Values estimated by a neural network (not simulated directly)

compound & space group & method & remark & result \\
\hline
Ag(100) on ilmenite-type CaSnO3(0001) & - & ML-r2SCAN+rVV10 & this method failed a lab check & ideal work of separation 0.59 J/m2 \\
Zn4SeTe3 & R3m & ML-r2SCAN+rVV10 & without LO-TO splitting & highest optical phonon frequency at Γ 217 cm^-1 \\